{"formula": "non-crystalline Si0.46In0.35Zn0.19O1.64", "xc": "ML-r²SCAN+rVV10", "remark": "a learned potential made the glass", "mass density [g/cm3]": 4.43}
{"formula": "non-crystalline ZrHfSiOx (Zr:Hf:Si = 36:34:30)", "xc": "ML-r²SCAN+rVV10", "remark": "a learned potential made the glass", "mass density [g/cm3]": 5.79}